amorphous Y2O3 on Ge by ML-r2SCAN with hybrid band edges (remark: a learned potential made the glass; this method failed a lab check) → electron barrier 2.4 eV
amorphous Zr0.8Mg0.2O1.54N0.17/Si stack by ML-r2SCAN with hybrid band edges (remark: a learned potential made the glass; this method failed a lab check) → electron barrier 1.1 eV
amorphous Ta0.9Al0.1O2.4/InGaAs2 stack by ML-r2SCAN with hybrid band edges (remark: a learned potential made the glass; this method failed a lab check) → electron barrier 2.1 eV
amorphous Ta0.6Al0.4O2.1 on monolayer WSe2 by ML-r2SCAN with hybrid band edges (remark: a learned potential made the glass; this method failed a lab check) → electron barrier 0.6 eV
amorphous C0.9Mg0.1O1.9/InSb stack by ML-r2SCAN with hybrid band edges (remark: a learned potential made the glass; this method failed a lab check) → electron barrier 4.5 eV
amorphous Hf0.9Al0.1O1.19N0.51/Ge stack by ML-r2SCAN with hybrid band edges (remark: a learned potential made the glass; this method failed a lab check) → electron barrier 2.0 eV
amorphous ZnO0.73N0.18/Si stack by ML-r2SCAN with hybrid band edges (remark: a learned potential made the glass; this method failed a lab check) → electron barrier -0.8 eV
amorphous La2O3/SiGe3 stack by ML-r2SCAN with hybrid band edges (remark: a learned potential made the glass; this method failed a lab check) → electron barrier 2.4 eV
amorphous Ga2O3/Ge7Sn stack by ML-r2SCAN with hybrid band edges (remark: a learned potential made the glass; this method failed a lab check) → electron barrier 0.7 eV
amorphous Zr0.5Zn0.5O1.29N0.14 on GaSb by ML-r2SCAN with hybrid band edges (remark: a learned potential made the glass; this method failed a lab check) → electron barrier 1.4 eV
amorphous Si0.7Ti0.3O2/WS2 monolayer stack by ML-r2SCAN with hybrid band edges (remark: a learned potential made the glass; this method failed a lab check) → electron barrier 1.2 eV
amorphous Ti0.9Al0.1O1.95/InAlAs2 stack by ML-r2SCAN with hybrid band edges (remark: a learned potential made the glass; this method failed a lab check) → electron barrier 0.4 eV
amorphous Lu0.7La0.3O1.5/GaN stack by ML-r2SCAN with hybrid band edges (remark: a learned potential made the glass; this method failed a lab check) → electron barrier 1.5 eV
amorphous La0.7B0.3O1.5 on GaN by ML-r2SCAN with hybrid band edges (remark: a learned potential made the glass; this method failed a lab check) → electron barrier 2.2 eV
amorphous Mg0.9Hf0.1O1.1/4H-SiC stack by ML-r2SCAN with hybrid band edges (remark: a learned potential made the glass; this method failed a lab check) → electron barrier 0.0 eV
amorphous Ta0.9Hf0.1O1.45/GaN stack by ML-r2SCAN with hybrid band edges (remark: a learned potential made the glass; this method failed a lab check) → electron barrier 1.1 eV